Estimated by a model fitted to DFT

[ML-estimated r2SCAN+rVV10] Pm-3m RuAl(111) on R-3m HgIn(10-14): work of separation = 3.1 J m-2
[ML-estimated r2SCAN+rVV10] I-43d Sc4C3(110) on P2/c MgWO4(110): work of separation = 3.25 J m-2
[ML-estimated r2SCAN+rVV10] Al(111)/K2Se3(010) (remark: this method failed a lab check: work of separation): work of separation = 1.42 J m-2
[ML-estimated r2SCAN+rVV10] CuAu(001)/HfN(100): work of separation = 2.48 J m-2
[ML-estimated r2SCAN+rVV10] P42/mnm TiO2(110) on R-3 YI3(0001): work of separation = 0.24 J m-2
[ML-estimated r2SCAN+rVV10] TiSb2(101)/KNdTe2(10-11) (remark: this method failed a lab check: work of separation): work of separation = 0.54 J m-2
[ML-estimated r2SCAN+rVV10] LaSn3(100)/PdHg(111): work of separation = 2.23 J m-2
[ML-estimated r2SCAN+rVV10] Fm-3m YP(100) on Pm-3m VTc(100): work of separation = 2.85 J m-2
[ML-estimated r2SCAN+rVV10] NbSe2(0001)/TaN(11-20) [P-6m2]: work of separation = 1.97 J m-2
[ML-estimated r2SCAN+rVV10] AgMg(110) on TaSi2(0001) (C40 structure) (remark: this method has passed no lab check, and failed one on pairs that react): work of separation = 2.42 J m-2
[ML-estimated r2SCAN+rVV10] Pm-3m PrB6(111) on P63/mmc Tl(0001): work of separation = 0.85 J m-2
[ML-estimated r2SCAN+rVV10] Pa(110)/Sr(10-10): work of separation = 1.63 J m-2
[ML-estimated r2SCAN+rVV10] RbBr(100)/Sr2SnS4(010): work of separation = 0.32 J m-2
[ML-estimated r2SCAN+rVV10] ZrSe3(001)/Ba3P2O8(0001): work of separation = 0.28 J m-2
[ML-estimated r2SCAN+rVV10] Co2Si(001)/K2PtS2(001) (remark: this method failed a lab check: work of separation): work of separation = 0.54 J m-2
[ML-estimated r2SCAN+rVV10] Nb(111)/BaNiF6(11-20) (remark: this method failed a lab check: work of separation): work of separation = 4.61 J m-2